Properties predicted by machine learning for possibly hypothetical materials (not calculations).

Formula; Space group; Case; Theory; Remark; Result
Zn2SrBaC4O12; C2/m, #12; Pm atom occupying a Zn lattice site (Pm_Zn); ML-r²SCAN with HSE06 band edges; "further charges may be stable; 4f levels left out"; transition level ε(0/+1) measured from the VBM 4.61 eV
Ag10Cu5Mg3; P6/mmm, #191; -; ML-DFT-PBEsol; -; estimated Eg 0.00 eV
a-Ta2O5-Y2O3-HfO2 (molar ratio 64.9:15.3:19.8); -; -; ML-r²SCAN+rVV10; a learned potential made the glass; Young's modulus of elasticity 100 GPa
amorphous Si52Sr24Mg24 oxide; -; -; ML-DFT-r2SCAN; a learned potential made the glass; estimated bandgap with tail states 4.33 eV
a-Si0.56Ta0.41Sr0.03O1.23N0.63; -; -; ML-DFT-r2SCAN; a learned potential made the glass; estimated bandgap with tail states 2.47 eV
InGa14SbO24; P1; -; ML-r²SCANh; -; ΔHf -1.99 eV atom⁻¹
AgZr2NaF12; P21/m, #11; -; ML-r²SCAN+U; -; conduction-band effective mass 6.5 m_0
In0.5Al0.5As0.75P0.25/InAs0.1875P0.8125 on InP(001); -; -; ML-HSE06+SOC; this method failed a lab check; conduction band offset (InAs0.1875P0.8125 relative to In0.5Al0.5As0.75P0.25) -0.42 eV
P63/mmc Co(0001) on Fm-3m Na2Se(110), fit 3; -; -; ML-r²SCAN+rVV10 with HSE06 band edges; this method failed a lab check; n-type Schottky barrier 0.24 eV
AsP5Br10N6; P-1, #2; -; ML-r²SCAN+rVV10; -; shear elastic modulus 6.5 GPa
Re2LiCsO8; P-3m1, #164; -; ML-DFT-r2SCAN; -; estimated Eg 4.80 eV
HgRbF5; C2/m, #12; at 300 K; ML-DFT-r2SCAN; -; lattice contribution to thermal conductivity in the isotopically pure limit 0.78 W m⁻¹ K⁻¹
PdZnSr2O5; Cmc21, #36; N atom occupying an O lattice site (N_O); ML-DD-RSH-CAM; further charges may be stable; transition level ε(−1/0) measured from the VBM 2.37 eV
Mo3NaO2N2; P21/m, #11; -; ML-DFT-r2SCAN; -; shear elastic modulus 134 GPa
a-Si0.53Sr0.27Al0.2O0.52N0.74; -; -; ML-r²SCAN+rVV10; a learned potential made the glass; Young's modulus of elasticity 122 GPa
Hf0.6Mg0.4O1.6/Ge stack; -; -; ML-r²SCAN with hybrid band edges; "a learned potential made the glass; this method failed a lab check"; conduction band offset (Hf0.6Mg0.4O1.6 relative to Ge) 2.86 eV